Estimates, from a fitted model

ML-estimated volume per atom [Å³]:
Be4ZnGaInTe8 26
Ge<sub>13</sub>Na<sub>3</sub>S<sub>4</sub> 23
Pr3AgSn13Pd5 23
orthorhombic H<sub>4</sub>PtC<sub>3</sub>N<sub>2</sub>Cl<sub>4</sub> (Pbcn) 15.9
As<sub>5</sub>Cd<sub>9</sub>Cl<sub>6</sub> 26
Ag<sub>2</sub>BrCNO<sub>4</sub>Se 16.4
Gd<sub>2</sub>K<sub>2</sub>P<sub>2</sub>Se<sub>9</sub> 28
GdH<sub>2</sub>Li 12.8